Properties predicted by machine learning for possibly hypothetical materials:

We ran ML-HSE on K₃RbV₂Cd₂Br₁₂ (Imm2, no. 44) and found that its predicted least direct gap is 3.02 eV.
We ran ML-r²SCAN on Al₅Fe₂Cu₆Pt₃ (I4/mmm, no. 139) and found that its Debye temperature is 353 K.
When La₁₂Y₁₈Ge₁₀P₅S₁₅ (Immm, no. 71) is calculated with ML-r²SCAN, the permittivity at 633 nm (ε1) is 5.7.
We ran ML-r²SCAN on Nb₂Rh₂Si₃ (Cmcm, no. 63) and found that its elastic constant (C11) is 335 GPa.